# Machine-learning estimates

1. YZn2Cu (P4/mmm): ML-r2SCAN meta-GGA ε″ (interband, 0.5 eV) 55
2. ScGeO2(BO3) (Pnnm): ML-r²SCAN shifted to the HSE06 gap Abbe number 54.9